Surrogate-model predictions

ML-estimated HSE06 gives a Zr–Na defect pair (Zr(Cd)–Na(i)) in CdTe an E_bind (Zr(Cd)^{0} + Na(i)^{+} -> (Zr(Cd)-Na(i))^{+}, positive = bound) of 0.16 eV. surrogate HSE06 predicts that a Li–Sb defect pair (Li(Zn)–Sb(Zn)) in ZnO has an E_bind (Fermi level at the conduction band minimum, positive = bound) of 0.63 eV. estimated HSE06 gives a Co–S defect pair (Co(C)–S(C)) in 3C-SiC an E_bind (Co(C)^{-} + S(C)^{2+} -> (Co(C)-S(C))^{+}, positive = bound) of 0.89 eV. ML-predicted HSE06 gives a Bi–Fe defect pair (Bi(Si)–Fe(i)) in Si an E_bind (Bi(Si)^{+} + Fe(i)^{0} -> (Bi(Si)-Fe(i))^{+}, positive = bound) of 0.03 eV.